# ML estimates

With ML-r²SCAN, we obtain for a-LaSrMgON (27.7 at.% La, 9.2 at.% Sr, 7 at.% Mg, 52.7 at.% O and 3.4 at.% N) (remark: a learned potential made the glass) a static dielectric constant of 22.
With ML-r²SCAN, we obtain for amorphous Si62Zr38 oxynitride with 28% N (remark: a learned potential made the glass) a static dielectric constant of 11.
Calculations on amorphous Zr60Mg40 oxynitride with 44% N with ML-r²SCAN (remark: a learned potential made the glass) yield a static dielectric constant of 22.
Calculations on a-Se-In-Ge-Sn (9 at.% In, 8 at.% Ge and 2 at.% Sn, balance Se) with ML-r²SCAN (remark: a learned potential made the glass) yield a static dielectric constant of 11.